# Surrogate-model predictions for real and hypothetical materials

Q: What does ML-r2SCAN+rVV10 give for monolayer PtTe2 on an Y (10-10) electrode?
A: The unrelaxed work of separation is 2.87 J/m².

Q: What does ML-r2SCAN give for Gd3Si5 in contact with GaAs (110)?
A: The interface energy is -0.19 J/m².

Task: estimate the ML-r2SCAN result for Ba2NbO12Te3 (R-3m).
Answer: predicted band gap 0.00 eV

Q: What does ML-r2SCAN give for BrHLi5N (Imm2)?
A: The mean electron mass is 0.53 electron masses.